Please note that all values here are machine-learned estimates of the indicated method's results, not actual calculations or measurements. Some random noise has been added.

The short answer is that the ML-estimated r2SCAN+rVV10 relaxed separation energy per unit area for Sn(100) on MoB₂(10-14) with 9.6 atoms/nm² of Al between them (remark: this method has passed no lab check, and failed one on pairs that react) is 1.5 J/m².
We report the ML-estimated r²SCAN relaxed interfacial work of separation for Cu(001) on rock salt-structured TaN(001) with 10.4 atoms of Cr per square nanometre where the two meet (remark: not checked against measurements) as about 3.26 J/m².
Within ML-estimated r2SCAN+rVV10, the relaxed separation energy per unit area for α-cristobalite-structured SiO₂(111) covered first with F at 7.6 atoms per nm² and then with Ag(001) (remark: this method failed a lab check: a work of adhesion's change between two substrates) comes to 0.9 J/m².
The predicted relaxed work of adhesion for rock salt-structured TaN(001) covered first with Cr at 8.5 atoms per nm² and then with Ag(111) (remark: this method has passed no lab check, and failed one on pairs that react), using ML-estimated r2SCAN+rVV10, is 3.4 J/m².
The ML-estimated r²SCAN value of the relaxed separation work for an overlayer of In(101) on TaN-ended Ta₂N(-12-11) with H at a coverage of 1/4 ML at the buried interface (remark: not checked against measurements) is about 1.5 J/m².
